crystal & symmetry & system & method & remark & result \\
\hline
Ni$_2$In$_3$/Si(100) & - & - & ML-DFT-r2SCAN & - & interfacial energy γ 0.75 J m-2 \\
hexagonal HfBePa$_4$Al$_2$ & P$\bar{6}$m2 & - & ML-DFT-r2SCAN & - & K$_0$ 94 GPa \\
amorphous Pd44Te39Hf17 oxide & - & - & ML-r2SCAN+rVV10 & a learned potential made the glass & mass per unit volume 6.27 g/cc \\
monoclinic Ti$_4$V$_2$Ga$_2$Au$_4$C$_3$ & C2/c & (001) slab & ML-BEEF-vdW, on RPBE's structures & - & O adsorption energy (BEEF-vdW) 1.39 eV \\
orthorhombic SrAl$_2$Cr$_2$In$_3$O$_{12}$ & Cmmm & - & ML-r2SCAN+U & - & estimated band gap E$_g$ 0.00 eV \\
orthorhombic WRhIr$_2$ & Amm2 & - & ML-DFT-r2SCAN & - & ħω_p 4.50 eV \\
Rb2ZrO3 & Pnma & (001) surface & ML-r2SCAN+rVV10 & - & ionisation energy 4.02 eV \\
amorphous Ge64Te25Se11 & - & - & ML-r2SCAN with HSE06's shift & a learned potential made the glass; this method failed a lab check & estimated Tauc-plot optical bandgap 0.38 eV \\
trigonal Ta$_3$V$_{10}$F$_{16}$ & P$\bar{3}$ & - & ML-r2SCAN+U & - & estimated band gap E$_g$ 0.47 eV \\
tetragonal RbCaCdCl$_5$ & P4$_2$/m & - & ML-r2SCAN and r2SCAN+rVV10 & - & clamped-ion dielectric permittivity ε(∞) 2.66 \\
a-Lu$_{0.6}$P$_{0.4}$O$_{1.16}$N$_{0.5}$/4H-SiC insulator-semiconductor interface & - & - & ML-r2SCAN with hybrid band edges & a learned potential made the glass; this method failed a lab check & conduction band offset (Lu$_{0.6}$P$_{0.4}$O$_{1.16}$N$_{0.5}$ minus 4H-SiC) 1.58 eV \\
rhombohedral LiVF$_3$ & R3c & - & ML-r2SCAN+U & - & effective hole mass 25.0 m0 \\